Estimated by a model fitted to DFT

Crystal	Method	Remark	Work of separation W_sep [J/m²]
NiSi2(111)/Os(0001)	surrogate r2SCAN+rVV10	-	3.95
YCu5(10-10)/Si2N2O(110)	surrogate r2SCAN+rVV10	this method failed a lab check: work of separation	2.68
Ba(110) on top of MgF2(101) (rutile structure)	surrogate r2SCAN+rVV10	this method failed a lab check: a work of adhesion's change between two substrates	0.56
V6C5(0001)/Nb5Ge3(110)	surrogate r2SCAN+rVV10	-	5.3
Pnma NiSi(001) on P-31m CdAs2O6(10-10)	surrogate r2SCAN+rVV10	this method failed a lab check: work of separation	3.58
P63/mmc K3Sb(10-10) on P-3m1 MgCl2(0001)	surrogate r2SCAN+rVV10	-	0.17
IrO2(110)/ScPdSb(100)	surrogate r2SCAN+rVV10	this method failed a lab check: work of separation	2.65
Nb2AlC(0001)/La2BiO2(103)	surrogate r2SCAN+rVV10	-	2.32